cubic double perovskite Sr<sub>2</sub>MgWO<sub>6</sub>, magnesium on the strontium site by ML-r2SCAN with HSE06 band edges (remark: further charges may be stable) → ε(1+/0) − E<sub>v</sub> 0.82 eV
NaPt<sub>2</sub>S<sub>3</sub> in P-3m1, No. 164, (0001) surface plane, from the bulk band edges by ML-HSE06 → VBM depth below vacuum 4.63 eV